Estimates, from a fitted model

# ML-estimated bandgap [eV]; ML-estimated bulk modulus [GPa]
Zn6O5Cl2 | 3.65, 77
Cs0.99Rb0.01K2Sb | 1.11, 15
ZrGe2C3 | 1.50, 140
N0.15C0.85O2 | 4.12, 15
Cd3Sb2SiSe8 | 1.65, 31
Li0.9Ni0.28Ge1.72Ga0.1N3 | 3.17, 140
CrCN2 | 2.05, 110
Sr0.87La0.13TiO3 | 3.29, 170
CuIn0.92Al0.08Se2 | 1.09, 57
P4/nmm BaTeAgF | 2.46, 46
Cd0.84Zn0.16Te | 1.61, 42
BaTa2Nb2S11 | 0.82, 42
Zn0.01Cd0.99S | 2.45, 61
Al0.8Mn0.2N | 3.65, 180
BaBBrO2 | 5.73, 40
Sr3Bi6PbSe13 | 0.49, 45
Rb4Cu9(VS3)4 | 1.44, 33
Sr3FeTmO6 | 2.26, 130
Ca5Cu6O4S7 | 1.47, 71
PH7C2O2 | 5.75, 11
Cm SmZn4Ga3O10 | 3.51, 150
Cr0.17Bi1.83Te3 | 0.13, 35
Ba2Zn0.2B2Te0.01Se5.19 | 2.60, 28
Sb0.7Co0.3 | 0.20, 110
RbEuSnS4 | 1.57, 26
RbEuTiSe4 | 0.90, 27
Ba3BeNb2CuO10 | 2.54, 130
RbGe5DyO12 | 4.77, 90
MgPtF6 | 3.69, 31
Na0.75K0.25Cl | 8.25, 23
SrTa0.8Nb0.2O2N | 2.14, 170
K2LaNbSb2O8 | 3.10, 53